Surrogate-model predictions

Calculations on Pa(110) on a PdSi(111) substrate with ML-predicted r2SCAN+rVV10 yield a work of separation W_sep of 3.46 J/m2.

With ML-predicted r2SCAN+rVV10, we obtain for I41/amd Mo2N(001) on P63/mmc Mg(10-11) a work of separation W_sep of 2.64 J/m2.

With ML-predicted r2SCAN+rVV10, we obtain for AgScSe2(10-12) on a Ca2Ge(001) substrate a work of separation W_sep of 1.22 J/m2.

Calculations on PtGe(001) on a TaTe4(110) substrate with ML-predicted r2SCAN+rVV10 yield a work of separation W_sep of 1.01 J/m2.

With ML-predicted r2SCAN+rVV10, we obtain for TiW(111) [bcc (111)] on a Ni2In3(0001) substrate a work of separation W_sep of 4 J/m2.

With ML-predicted r2SCAN+rVV10, we obtain for Pm-3m MgPd(110) on Fm-3m BaF2(111) (remark: this method failed a lab check: work of separation) a work of separation W_sep of 0.52 J/m2.

With ML-predicted r2SCAN+rVV10, we obtain for Pm-3m ScAl3(111) on I-42d SiO2(101) (remark: this method failed a lab check: work of separation) a work of separation W_sep of 2.09 J/m2.

With ML-predicted r2SCAN+rVV10, we obtain for BaSnF6(10-10) on a ZnSiN2(010) substrate a work of separation W_sep of 1.65 J/m2.